Surrogate-model predictions

At the estimated r2SCAN+rVV10 level, Ti3AlC(111) [Pm-3m]/PtSe2(0001) [P-3m1] shows a work of separation per unit area of 2.12 J/m^2.
According to estimated r2SCAN+rVV10, P-4m2 HgCdTe2(112) [zincblende (110)] on I4/mmm Ca4As2O(001) has a work of separation per unit area of 0.46 J/m^2.
At the estimated r2SCAN+rVV10 level, P4/mmm K2PdCl4(111) on P4/nmm CaHI(001) shows a work of separation per unit area of 0.16 J/m^2.
At the estimated r2SCAN+rVV10 level, HfTe5(010) [Cmcm]/Ti3SiC2(0001) [P63/mmc] shows a work of separation per unit area of 2.44 J/m^2.
At the estimated r2SCAN+rVV10 level, P4/mmm TaRu(110) on Fm-3m Rh(111) shows a work of separation per unit area of 5.81 J/m^2.
At the estimated r2SCAN+rVV10 level, P63/mmc Tc(10-10) on P4/mbm V3B2(100) shows a work of separation per unit area of 5.73 J/m^2.
At the estimated r2SCAN+rVV10 level, YOF(01-12) [R-3m]/Y3TaO7(110) [C2221] shows a work of separation per unit area of 2.12 J/m^2.
According to estimated r2SCAN+rVV10, ZrSiSe(001) [P4/nmm]/HfB2(11-20) [P6/mmm] has a work of separation per unit area of 1.32 J/m^2.
At the estimated r2SCAN+rVV10 level, Ta5Si3(101) [I4/mcm]/Cu2SnTe3(121) [Imm2] shows a work of separation per unit area of 2.61 J/m^2.
According to estimated r2SCAN+rVV10, Zr2Si(101) [I4/mcm]/AgGaS2(101) [I-42d] (remark: this method failed a lab check: work of separation) has a work of separation per unit area of 2.4 J/m^2.
According to estimated r2SCAN+rVV10, HfRu(111) [Pm-3m]/AlAs(110) [F-43m] (remark: this method failed a lab check: work of separation) has a work of separation per unit area of 2.98 J/m^2.
According to estimated r2SCAN+rVV10, Fm-3m TbAs(100) on P-3m1 SrMg2Bi2(0001) (remark: this method failed a lab check: work of separation) has a work of separation per unit area of 0.87 J/m^2.
According to estimated r2SCAN+rVV10, NdZn(100) [Pm-3m]/Ti(10-10) [P63/mmc] has a work of separation per unit area of 3.11 J/m^2.
At the estimated r2SCAN+rVV10 level, Mo3Ga(110) [Pm-3n]/Au(111) [Fm-3m] shows a work of separation per unit area of 3.65 J/m^2.
According to estimated r2SCAN+rVV10, Cmce Ga(001) on P63/mmc AlTi4N3(0001) has a work of separation per unit area of 3.79 J/m^2.
According to estimated r2SCAN+rVV10, Cmcm Hf3AlN(001) on P-3m1 MgBe2N2(0001) (remark: this method failed a lab check: work of separation) has a work of separation per unit area of 1.15 J/m^2.
According to estimated r2SCAN+rVV10, CuAl2(101) [I4/mcm]/Li2PdO2(001) [Immm] (remark: this method failed a lab check: work of separation) has a work of separation per unit area of 1.58 J/m^2.
According to estimated r2SCAN+rVV10, Fm-3m DyH2(110) on Pm-3m LaZn(100) has a work of separation per unit area of 1.55 J/m^2.
At the estimated r2SCAN+rVV10 level, Fd-3m SrPd2(111) on Fm-3m Pd(100) shows a work of separation per unit area of 2.59 J/m^2.
According to estimated r2SCAN+rVV10, P63/mmc Co(0001) on Pm-3m HfRu(100) has a work of separation per unit area of 4.62 J/m^2.
According to estimated r2SCAN+rVV10, HfMo2(100) [Fd-3m]/VNi3(001) [I4/mmm] has a work of separation per unit area of 4.84 J/m^2.
According to estimated r2SCAN+rVV10, TiIr3(111) [Pm-3m]/Mg2V2O7(001) [P-1] (remark: this method failed a lab check: work of separation) has a work of separation per unit area of 1.45 J/m^2.
According to estimated r2SCAN+rVV10, Au(100) [Fm-3m]/Ag3PO4(110) [P-43n] (remark: this method failed a lab check: work of separation) has a work of separation per unit area of 1.51 J/m^2.
At the estimated r2SCAN+rVV10 level, TbMg(110) [Pm-3m]/YAg(100) [Pm-3m] shows a work of separation per unit area of 2.04 J/m^2.
At the estimated r2SCAN+rVV10 level, KBr(100) [Fm-3m]/Ca2Si(100) [Pnma] shows a work of separation per unit area of 0.57 J/m^2.
At the estimated r2SCAN+rVV10 level, Ta2N(11-2-1) [P-31m]/CaMg2Sb2(10-11) [P-3m1] (remark: this method failed a lab check: work of separation) shows a work of separation per unit area of 1.4 J/m^2.
According to estimated r2SCAN+rVV10, a Pt(001)/ε-TaN-type TaN(11−20) stack (remark: this method has passed no lab check, and failed one on pairs that react) has an interface separation energy of 2.48 J/m^2.
At the estimated r2SCAN+rVV10 level, I4/mmm NbPd3(101) on Pnma SnS(100) (remark: this method failed a lab check: work of separation) shows a work of separation per unit area of 2.79 J/m^2.
According to estimated r2SCAN+rVV10, P4/mmm CuAu(101) on P63/mmc Ti2AlN(10-10) has a work of separation per unit area of 2.45 J/m^2.
According to estimated r2SCAN+rVV10, IrO2(100) [P42/mnm]/Cs2P3(111) [Fmmm] (remark: this method failed a lab check: work of separation) has a work of separation per unit area of 1.07 J/m^2.
At the estimated r2SCAN+rVV10 level, Pm-3m NbIr3(111) on P63/mmc GaSe(0001) (remark: this method failed a lab check: work of separation) shows a work of separation per unit area of 1.16 J/m^2.
At the estimated r2SCAN+rVV10 level, AlInP2(112) [P-4m2] [zincblende (110)]/KI(110) [Fm-3m] shows a work of separation per unit area of 0.35 J/m^2.